Formula  Theory  Remark  Estimated optical band gap (Tauc) [eV]
amorphous Ge28Se32Te40  ML-r2SCAN with HSE06's shift  a learned potential made the glass; this method failed a lab check  0.88
glassy Sb13In11Te76  ML-r2SCAN with HSE06's shift  a learned potential made the glass; this method failed a lab check  0.62
glassy 47.4Al2O3–28.1Ta2O5–24.6HfO2 (mol%)  ML-r2SCAN with HSE06's shift  a learned potential made the glass; this method failed a lab check  4.97
amorphous La42Zr36Hf22 oxynitride with 12% N  ML-r2SCAN with HSE06's shift  a learned potential made the glass; this method failed a lab check  3.94
amorphous Si89Sn11 oxide  ML-r2SCAN with HSE06's shift  a learned potential made the glass; this method failed a lab check  5.31
amorphous Ta69Ca31 oxide  ML-r2SCAN with HSE06's shift  a learned potential made the glass; this method failed a lab check  4.88
glassy Te0.6Y0.28Ba0.12O0.816N0.616  ML-r2SCAN with HSE06's shift  a learned potential made the glass; this method failed a lab check  2.84
glassy 86.5HfO2–8.1Nb2O5–5.4SiO2 (mol%)  ML-r2SCAN with HSE06's shift  a learned potential made the glass; this method failed a lab check  4.45